Estimates for ideal, clean interfaces

ML-predicted r²SCAN+rVV10 predicts that cubic NiAl(111)/cubic VN(100) has a work of separation of 2.3 J m⁻².

ML-predicted r²SCAN+rVV10 predicts that NaCl-type ThGe(100)/tetragonal ZnF2(100) (remark: this method failed a lab check: work of separation) has a work of separation of 1.44 J m⁻².

ML-predicted r²SCAN+rVV10 gives tetragonal CuAu(001)/L12 ThRh3(110) a work of separation of 4.13 J m⁻².

ML-predicted r²SCAN+rVV10 gives cubic LiZn(100)/tetragonal Ba2Nb5O9(001) a work of separation of 1.69 J m⁻².

ML-predicted r²SCAN+rVV10 predicts that a Sc(0001) coating on ThO2(111) (remark: this method failed a lab check: a work of adhesion's change between two substrates) has a work of separation of 1.54 J m⁻².

ML-predicted r²SCAN+rVV10 predicts that cubic YMg(111)/cubic LaTe(100) has a work of separation of 1.2 J m⁻².

ML-predicted r²SCAN+rVV10 gives a Nb(110) coating on TiSi(001) (remark: this method has passed no lab check, and failed one on pairs that react) a work of separation of 3.69 J m⁻².

ML-predicted r²SCAN+rVV10 gives Pm-3m PrMg(100) on P4/mmm MnIr(110) a work of separation of 3.13 J m⁻².

ML-predicted r²SCAN+rVV10 gives tetragonal Sn(110)/orthorhombic Ca2Sn(001) (remark: this method failed a lab check: work of separation) a work of separation of 1.38 J m⁻².

ML-predicted r²SCAN+rVV10 predicts that Fd-3m LiGa(111) on Fm-3m Ar(111) (remark: this method failed a lab check: work of separation) has a work of separation of 0.08 J m⁻².

ML-predicted r²SCAN+rVV10 predicts that hexagonal Ti5Si3(10-10)/body-centered tetragonal In(101) has a work of separation of 2.69 J m⁻².

ML-predicted r²SCAN+rVV10 predicts that Fm-3m Al(100) on I4/mcm KInTe2(110) (remark: this method failed a lab check: work of separation) has a work of separation of 0.67 J m⁻².